Surrogate-model predictions

## Fm-3m ErAs(100) on P-6m2 WC(10-10)
surrogate r2SCAN+rVV10 results
work per unit area to separate the interface into two free surfaces: 2.38 J/m2

## Fm$\bar{3}$m CaF$_2$(110) with a F$\bar{4}$3m GaN(110) overlayer
surrogate r2SCAN+rVV10 results
work per unit area to separate the interface into two free surfaces: 0.84 J/m2

## Pnma PdSi(011) with a P4/nmm HfSiS(001) overlayer
surrogate r2SCAN+rVV10 results
work per unit area to separate the interface into two free surfaces: 0.68 J/m2

## Pm-3n V3Si(110) on Im-3 IrP3(110)
surrogate r2SCAN+rVV10 results
remark: this method failed a lab check: work of separation
work per unit area to separate the interface into two free surfaces: 4.77 J/m2

## R$\bar{3}$m ScAlCO(01$\bar{1}$2) with a P$\bar{6}$2m Pt$_2$Ge(10$\bar{1}$0) overlayer
surrogate r2SCAN+rVV10 results
remark: this method failed a lab check: work of separation
work per unit area to separate the interface into two free surfaces: 2.21 J/m2

## Pnma SrCO$_3$(001) with a P$\bar{3}$1c Ti$_6$O(0001) overlayer
surrogate r2SCAN+rVV10 results
remark: this method failed a lab check: work of separation
work per unit area to separate the interface into two free surfaces: 1.31 J/m2

## R$\bar{3}$m NaTmS$_2$(0001) with a Fm$\bar{3}$m Co$_2$MnSi(111) overlayer
surrogate r2SCAN+rVV10 results
remark: this method failed a lab check: work of separation
work per unit area to separate the interface into two free surfaces: 1.36 J/m2

## P6$_3$/mmc MoSe$_2$(0001) with a C2/m MnPS$_3$(001) overlayer
surrogate r2SCAN+rVV10 results
work per unit area to separate the interface into two free surfaces: 0.31 J/m2

## Fddd Sc$_2$Se$_3$(001) with a R$\bar{3}$c LaCuO$_3$(11$\bar{2}$0) overlayer
surrogate r2SCAN+rVV10 results
remark: this method failed a lab check: work of separation
work per unit area to separate the interface into two free surfaces: 1.65 J/m2

## Pm-3m RbCaF3(110) on I-42d AgInS2(101)
surrogate r2SCAN+rVV10 results
work per unit area to separate the interface into two free surfaces: 0.89 J/m2

## P$\bar{3}$1c Ti$_3$O(10$\bar{1}$1) with a Cmcm HfSi$_2$(010) overlayer
surrogate r2SCAN+rVV10 results
work per unit area to separate the interface into two free surfaces: 4.42 J/m2

## Pm-3m YbIn(100) on P42/n Zr3Si(110)
surrogate r2SCAN+rVV10 results
work per unit area to separate the interface into two free surfaces: 3.04 J/m2

## Cu3Au(111) on Nb2C(01−12) (anti-CdI2 structure)
surrogate r2SCAN+rVV10 results
remark: this method has passed no lab check, and failed one on pairs that react
reversible work per unit area to separate the interface into two free surfaces: 3.14 J/m2

## P4/nmm PrOCl(001) with an I4/mmm In(110) overlayer
surrogate r2SCAN+rVV10 results
remark: this method failed a lab check: work of separation
work per unit area to separate the interface into two free surfaces: 0.24 J/m2

## P$\bar{3}$m1 CaMg$_2$N$_2$(0001) with a P6$_3$22 Ni$_3$N(0001) overlayer
surrogate r2SCAN+rVV10 results
remark: this method failed a lab check: work of separation
work per unit area to separate the interface into two free surfaces: 1.76 J/m2

## Fd-3m HfMo2(111) on P6/mmm ZrB2(10-11)
surrogate r2SCAN+rVV10 results
work per unit area to separate the interface into two free surfaces: 4.8 J/m2